Estimated by a model fitted to DFT

According to ML-predicted HSE06, the Si monovacancy and Mn at an interstitial site side by side in 4H-SiC has a binding energy when E_F lies at the valence band's top of 3.49 eV.
According to ML-estimated HSE06, the F_i-Na_i complex in diamond cubic Si in Fd-3m has a binding energy (positive if they attract) (F_i(-1) + Na_i(+1) → F_i–Na_i(0)) of 0.82 eV.
According to ML-predicted HSE06, one N atom in an interstitial position with the Ca-on-Hf substitution as its nearest neighbour in monoclinic HfO2 has a binding energy for Ca_Hf(-2) + N_i(-1) → Ca_Hf–N_i(-3) of -0.15 eV.
According to ML-predicted HSE06, Na on Zr's site next to interstitial O in monoclinic ZrO2 has an energy gain upon Na_Zr(-1) + O_i(+2) → Na_Zr–O_i(+1) of 1.73 eV.
At the ML-predicted HSE06 level, the nearest-neighbour configuration of the Fe interstitial and the Sc-on-Si substitution in α-quartz SiO2 shows a binding energy (positive if they attract) (Sc_Si(-1) + Fe_i(+1) → Sc_Si–Fe_i(0)) of 1.52 eV.
At the surrogate HSE06 level, Mg on Zr's site next to P on Hf's site in HfZrO4 in Pc (an ordered alloy) shows a binding energy associated with Mg_Zr(-2) + P_Hf(-3) → Mg_Zr–P_Hf(-5) of -0.42 eV.
At the surrogate HSE06 level, Li substituting for Ga and the Cr interstitial on neighbouring sites in wurtzite GaN shows an energy lowering upon pairing, Li_Ga(-2) + Cr_i(+1) → Li_Ga–Cr_i(-1) of 2.11 eV.
At the surrogate HSE06 level, a complex of interstitial Li and a single O atom replacing N at nearest-neighbour separation in beta-Si3N4 shows a binding energy (positive if they attract) (between neutral defects) of 2.9 eV.